ML-r2SCAN gives amorphous Ta54Si46 oxynitride with 21% N (remark: a learned potential made the glass) a formation energy of -2.45 eV/atom.
ML-r²SCAN+U gives VGaSbN3O3 (P21/c) a predicted band gap of 1.30 eV.